A fitted model's guesses for materials that may not exist (not first-principles results)

According to ML-r2SCAN+rVV10, CdMgGe2AsP3 in No. 1 has a hole mass of 0.44 m_e.

At the ML-r2SCAN+rVV10 level, C8H24N4Nb4 in No. 88 shows a hole mass of 3.8 m_e.